Rough figures, taken from calculations and perturbed at random

- polar orthorhombic HfO2, F-on-O substitution paired with an empty O lattice site at nearest-neighbour distance: approximate HSE06 binding energy of the pair in charge state +1 0.09 eV
- theta-Al2O3 (C2/m), Hf replacing an Al atom: approximate HSE06 energy of the 0/-1 transition above the valence band top 5.43 eV